Estimates, from a fitted model

# ML-estimated thermal conductivity κ [W/(m K)]
ScSbSe3, 1.33
Ce2Te4O11F2 (P-1), 1.51
ScKSi, 3.99
ZrRuSb, 9.3
ScRbSe2, 1.99
Ti5.024Si2.528Al0.4256Cu0.0224, 9.6
CeTe2SbO, 0.73
Na0.1As0.9, 1.68
TbSiS3, 1.28
Sr2SnAs2O8, 1.54
Ge3O4, 5.3
KAsSe1.3Te0.7, 0.68
MnAsS3, 2.80
Ni12Hf2P7 (P-6), 2.73
Rh2SmIO4, 3.29
TiLi2Se3, 0.99
Mg2Ba2GeSb2As2, 1.39
AgSrBr4O12, 1.02
RbLi2BO3, 1.49
Ge0.36Si0.64O2, 6.6
Sm0.98Er0.02BS3, 1.46
TiBeIn2S6, 1.34
Tb2PrP2, 12.1
KBSeO, 1.81